In place of calculations or measurements, all entries below give a machine-learned model's estimate of what the named method would yield. Some random noise has been added.

In the ML-estimated DFT (r2SCAN) description of TiN(001) deposited over 13.9 atoms/nm² of B on LaPO4(010) (remark: not checked against measurements), the relaxed work of separation (cost per unit area of detaching the film, with the impurity on the more favourable face) is 0.5 J m-2.
Entry for an interstitial Li atom located at the Ge(110)/Ti5Si3 (Mn5Si3 type) boundary (remark: an idealized interface): ML-estimated DFT (r2SCAN) segregation energy (energy change on moving the dopant from inside the semiconductor to its most stable interface site) = about -0.8 eV.
The predicted binding energy (isolated defects minus complex) for neutral pair from neutral constituents for the Sc_i-Nb_i complex in rutile titania (P4_2/mnm, tetragonal), using ML-estimated hybrid DFT (HSE06), is -0.9 eV.
Using ML-estimated DFT (r2SCAN), we find that the segregation energy per atom (most stable interface position minus a position inside the semiconductor) for the Be_Si substitutional defect at the SiGe(110) face beneath a layer of ScNi5 (remark: an idealized interface) is -0.9 eV.
Applied to the interface between Au(001) and SnO2(100) containing 5.5 atoms of H per square nanometre (remark: not checked against measurements), ML-estimated DFT (r2SCAN) gives the relaxed separation work as 0.1 J m-2.
Within ML-estimated DFT (r2SCAN), the segregation energy (negative when the best interface site is more stable than a site inside the semiconductor) for an interstitial Nb atom at the interface between IrGa and SiGe(110) (remark: an idealized interface) comes to -2.01 eV.
Entry for interstitial Hf at the YB2/Si(111) interface (remark: an idealized interface): ML-estimated DFT (r2SCAN) energy of segregation (dopant at the optimal interface site minus dopant in the semiconductor) = -1.4 eV.
ML-estimated DFT (r2SCAN) segregation energy (final minus initial energy as the dopant leaves the semiconductor interior for the best interface site) for an extra vanadium atom between lattice sites in the interfacial region of amorphous Al0.7Ca0.3O1.35/SiGe3(001) (remark: an idealized interface; a learned potential made the glass): about -3.2 eV.
For Hf at an interstitial site at the plane of contact between Mo and Si(111) (remark: an idealized interface), the segregation energy (dopant energy at the best interface site minus that inside the semiconductor) expected from ML-estimated DFT (r2SCAN) is -2.94 eV.
Our ML-estimated hybrid DFT (HSE06) estimate of the binding energy E_b for neutral defects (isolated defects minus complex) for a defect pair of substitutional niobium and substitutional rhenium in diamond-cubic Ge is 2.1 eV.
ML-estimated DFT (r2SCAN) | the HfMo2/Si(110) heterointerface hosting N substituting for Si (remark: an idealized interface) | segregation energy per dopant atom | -2.8 eV
The short answer is that the ML-estimated DFT (r2SCAN) segregation energy (dopant energy at the best interface site minus that inside the semiconductor) for substitutional S at the interface between ZrGe and SiGe(100) (remark: an idealized interface) is -3.16 eV.
Using ML-estimated hybrid DFT (HSE06), we find that the total neutral-cluster binding energy for a dopant-vacancy complex of composition As2S2V in diamond-cubic germanium (Fd3̄m) is 8.0 eV.
The attachment energy (one extra neutral interstitial joining a neutral cluster, positive if bound) for the Al4V cluster in diamond-cubic Ge (Fd-3m) with one H atom in an interstitial position attached, according to ML-estimated hybrid DFT (HSE06), is 1.8 eV.
